Estimates from a network trained on simulations for real and hypothetical materials (not simulated directly).

Na₆Zn₆Sn₃Ge₂S₁₄ [C2/m]
functional: ML-r²SCAN+rVV10
mean electron mass: 0.52 m_e

Ca2Ti2CoSnO9 [P-1], neutral Ca vacancy, Ca-rich
functional: ML-r2SCAN meta-GGA
defect formation energy: 7.70 eV

ordered MgSe₀.₂Te₀.₈ [I4̄m2], selenium on the magnesium site
functional: ML-HSE06 hybrid DFT
remark: further charges may be stable
transition level above valence band (+1/0): 0.66 eV

Y₂H₃Lu₃O₉ [Pnma]
functional: ML-r2SCAN meta-GGA
predicted band gap: 4.67 eV

Cu₄Sn₂HCl₄Br [P3̄m1]
functional: ML-HSE06+D3
predicted band gap: 1.73 eV

glassy Al₂O₃-SiO₂-Sc₂O₃ (molar ratio 45:45:10.1)
functional: ML-r2SCAN meta-GGA
remark: a learned potential made the glass
formation energy: -3.13 eV/atom

Li11AuZr4Nb4Te8O48 [P1]
functional: ML-r2SCAN meta-GGA
energy of formation: -2.09 eV/atom

ZnTiMoO₆ [Pbcn], Ti–Mo antisite pair, charge: 0
functional: ML-r²SCAN+U
energy to exchange two nearby atoms: 0.71 eV

Fe3Ag4 [P63/m], (0001) surface
functional: ML-RPBE
adsorption energy of C by RPBE: 3.30 eV

Ca₄LiSnN₂ [C2]
functional: ML-r2SCAN meta-GGA
shear modulus: 27.5 GPa

NaBi₂PaS₆ [R3]
functional: ML-r²SCAN+rVV10
shear modulus: 15.9 GPa

amorphous Sc0.7Mg0.3O1.35 on InGaAs2
functional: ML-r²SCAN with hybrid band edges
remark: a learned potential made the glass; this method failed a lab check
electron barrier: 2.82 eV

a-SiO₂/a-HfO₂ interface with W–B oxide interlayer (cation ratio 75:25)
functional: ML-r2SCAN meta-GGA
remark: a learned potential made the glass; this method failed a lab check; the HfO2 is largely crystalline
threshold shift: -0.209 V

Mg₃FeAs₆Ir₇ [C2]
functional: ML-r2SCAN meta-GGA
shear modulus: 59 GPa

amorphous Ge40Al27Se24S9
functional: an ML model of a learned potential
density: 4.01 g/cm³

In₃₂Sn₂Bi₃₀O (010) [Pm]
functional: ML-r²SCAN+rVV10
work function: 4.26 eV

LiRhO₂(101̄4)/ErAuSn(110), fit 2
functional: ML-r²SCAN+rVV10 with HSE06 band edges
remark: 4f levels left out
valence offset (film less substrate): -1.74 eV

CaTa₂Ru₃ [P4/mmm]
functional: ML-r2SCAN meta-GGA
phonon-limited resistivity at 300 K: 23.6 μΩ cm

α-anhydrous magnesium sulfate, oxygen-site chlorine, growth conditions giving the lowest defect formation energy
functional: ML-r²SCAN with HSE06 band edges
remark: further charges may be stable
formation energy with Fermi level in mid gap: 2.80 eV

tetragonal BaTiO₃(110)/Si₂N₂O(100), fit 2
functional: ML-r²SCAN+rVV10 with HSE06 band edges
valence offset (film less substrate): -0.24 eV

Ni₃(VO₄)₂·8H₂O (010) [C2/m]
functional: ML-r²SCAN+U+rVV10
surface energy: 0.55 J/m2

glassy In₂O₃-Al₂O₃-ZnO-SnO₂ (molar ratio 44.2:22.5:23.3:10)
functional: ML-r2SCAN meta-GGA
remark: a learned potential made the glass
static dielectric constant: 13.7

LaZn₂Al₄ [Cmmm]
functional: ML-r2SCAN meta-GGA
shear modulus: 39.6 GPa

dihafnium sulfide [P6₃/mmc], Hf–S antisite pair, charge: 0
functional: ML-r2SCAN meta-GGA
energy to exchange two nearby atoms: 7.94 eV